Calculated results with some random noise added

## TiO2 (I41/amd), La_Ti bound to a nearest-neighbour Ti vacancy in charge state -5, anatase
approximate r2SCAN results
kinetic barrier to long-range diffusion (along [1 0 0]): 2.04 eV

## GeO2 (P42/mnm), silicon migration by the interstitial mechanism, rutile, charge +2
approximate HSE06 results
remark: At the lowest form or the saddle a carrier is only weakly bound, and spreads over much of the supercell
migration energy (along [0 0 1]): 2 eV

## SiGe (F-43m), migration of interstitial gallium, ordered zinc-blende, charge +1
approximate HSE06 results
migration barrier (in all three dimensions): 2.1 eV

## ZrN (Fm-3m), vacancy-assisted P on N sites (with V_N), rock-salt
approximate r2SCAN results
diffusion barrier (in all three dimensions): 4.09 eV

## bixbyite In2O3, Mg(In) diffusing via V(In), q = -4
approximate r2SCAN results
remark: The guest and the vacancy have formal charges of one sign, so they may repel, and be kept together only by the definition
migration barrier (in all three dimensions): 2.14 eV

## ZrO2 (P21/c), Hf on interstitial sites carrying total charge +2, monoclinic
approximate r2SCAN results
activation energy for migration (along [1 0 0]): 2.12 eV

## monoclinic HfO2, -4 state of Ti(Hf) diffusing via V(Hf)
approximate HSE06 results
hopping barrier for long-range diffusion (along [0 0 1]): 1.89 eV

## Ge (Fd-3m), interstitial helium diffusion, diamond-cubic, charge 0
approximate HSE06 results
diffusion barrier (in all three dimensions): 0.29 eV